Estimates, from a fitted model

For each compound: ML-estimated highest optical phonon frequency [cm⁻¹]; ML-estimated temperature of fusion [kelvin]; ML-estimated thermal conductivity [W/(m K)]; ML-estimated Debye temperature [K]
Y(GdH₄)₃: 1564, 1316, 3.61, 423
RbPrCdAs₂: 196, 1384, 1.44, 216
ZnScO₂: 651, 1991, 6.2, 481
TaAg2CSClO4: 1552, 948, 0.71, 195
Cu₃Re₆WO₂₇: 1076, 937, 1.89, 232
trigonal Mn₀.₉Fe₀.₁O₂H₂ (space group P3̄m1): 3360, 885, 3.40, 448
Rb3Cu2I9: 179, 618, 0.469, 107
BaPTe₃: 399, 1079, 0.71, 145
RbCuN₂: 1578, 745, 2.56, 220
BCdO₂: 1416, 1187, 3.76, 310
CaMgTi2N4 (space group P4mm): 833, 1960, 7.2, 561
Sr₂Fe₀.₅₁Ni₀.₄₉Te₀.₉₁O₆: 756, 1754, 2.67, 415
Nd₂NiS₂: 305, 1754, 8.0, 293
Si₀.₉₇Sn₀.₀₃: 522, 1477, 39.6, 581
Ni₀.₉₂Co₀.₀₈H₁.₉₆O₀.₀₂: 1422, 808, 25.7, 529
Ba₃V₂NiO₉: 880, 1897, 2.37, 391